Machine-learning estimates, not calculations

According to ML-predicted HSE06, O on N's site next to interstitial C in wurtzite GaN (remark: shallow levels aren't counted) has a CBM-referenced depth of ε(+2/+1) of 2.2 eV. According to ML-estimated HSE06, the V_Si-N_i pair in alpha-quartz SiO2 in P3221 (remark: shallow levels aren't counted) has a -1/-2 transition level relative to the CBM (downward) of 2.45 eV. At the ML-hybrid DFT (HSE06) level, a silver substitutional adjacent to interstitial vanadium in diamond cubic silicon (remark: shallow levels aren't counted) shows a (0/-1) acceptor level below the conduction band of 0.22 eV. According to surrogate HSE06, a Ca_C substitution paired with phosphorus at a carbon site in C in Fd-3m (remark: shallow levels aren't counted) has a transition level below conduction band (0/-1) of 2.29 eV. According to ML-estimated HSE06, a vacant O site in the first coordination shell of Zr occupying one Si site in zircon-type HfSiO4 (remark: shallow levels aren't counted) has a transition level below conduction band (-1/-2) of 1.23 eV. At the estimated HSE06 level, a vacant Hf site in the first coordination shell of Lu on the Zr sublattice in HfZrO4 in Pc (an ordered alloy) (remark: shallow levels aren't counted) shows a E_C − ε(-1/-2) of 3.72 eV. According to estimated DFT-HSE06, a complex of interstitial vanadium and an Al dopant on a Sn site in rutile O2Sn in P4_2/mnm, #136 (remark: shallow levels aren't counted) has a (1+/0) thermodynamic transition level below the conduction band edge of 0.02 eV. At the ML-predicted HSE06 level, a complex of Zr in place of one Si atom and a Cl interstitial in sinoite (Si2N2O) (remark: shallow levels aren't counted) shows a +1/0 transition level relative to the CBM (downward) of 4.42 eV. According to estimated HSE06, the nearest-neighbour configuration of a single F atom replacing C and Mn at an interstitial site in 3C-SiC in F-43m (remark: shallow levels aren't counted) has a ε(+1/0) measured down from the conduction band edge of 0.23 eV. At the ML-predicted HSE06 level, a nearest-neighbor pair of a Ta atom occupying a Zn site and F substituting for O in InGaZnO4 in P2/m (an ordered alloy) (remark: shallow levels aren't counted) shows a +4/+3 level below the conduction band minimum of 0.9 eV. At the ML-HSE06 level, a Na interstitial beside a N atom occupying an O site in bixbyite In2O3 (remark: shallow levels aren't counted) shows a E_C − ε(+1/0) of 1.16 eV. According to ML-predicted HSE06, the In_Zr-Sc_Zr pair in monoclinic ZrO2 in P21/c (remark: shallow levels aren't counted) has a ε(0/-2) measured down from the conduction band edge of 4.04 eV. At the ML-HSE06 level, P on Ce's site next to P on O's site in fluorite CeO2 (remark: shallow levels aren't counted) shows a E_C − ε(+2/0) of 1.47 eV. According to estimated HSE06, B on W's site next to Se on S's site in tungstenite (WS2) in P63/mmc (remark: shallow levels aren't counted) has a CBM-referenced depth of ε(-1/-2) of 0.82 eV. At the ML-predicted HSE06 level, Ge occupying one B site immediately neighbouring the Cr_i defect in hexagonal BN (remark: shallow levels aren't counted) shows a E_C − ε(0/-1) of 0.6 eV. At the ML-estimated HSE06 level, substitutional Sn on the La sublattice beside Cl substituting for O in hexagonal La2O3 in P-3m1 (remark: shallow levels aren't counted) shows a distance of the -2/-3 level below the conduction band of 0.2 eV.